Machine-learning estimates, not calculations

1. ZrO2, +4 state of Ti on interstitial sites, tetragonal: ML-predicted HSE06 diffusion barrier 2.61 eV
2. monoclinic HfO2 (P21/c), complex of a carbon interstitial and interstitial manganese: ML-predicted HSE06 (remark: shallow levels aren't counted) distance of the +7/+6 level below the conduction band 4.34 eV
3. 4H-SiC (P63mc), Br occupying one Si site in the first coordination shell of the Ga_C substitutional defect: surrogate HSE06 fixed-charge binding energy for Br_Si(+1) + Ga_C(0) → Br_Si–Ga_C(+1) 2.22 eV
4. alpha-quartz SiO2 (P3221), Be on the Si sublattice next to a vacant O site: surrogate HSE06 energy lowering upon pairing, Be_Si(-2) + v_O(0) → Be_Si–v_O(-2) 0.26 eV
5. theta-Al2O3 (C2/m), Si occupying one O site in the first coordination shell of Ti at a site normally held by Al: ML-predicted HSE06 binding energy of the +1 complex 0.78 eV
6. wurtzite AlN, complex of Zr on the Al sublattice and an interstitial C atom at nearest-neighbour separation: surrogate HSE06 complex binding energy with E_F at the valence band's top -1.99 eV